Estimated by a model fitted to DFT

Within ML-predicted hybrid DFT (HSE06), Fe on Hf's site next to Y on Hf's site in monoclinic HfO2 [P21/c] is found to have a pair binding energy ((Fe(Hf)-Y(Hf))²⁺ from Fe(Hf)⁺ + Y(Hf)⁺, positive = bound) of 0.29 eV.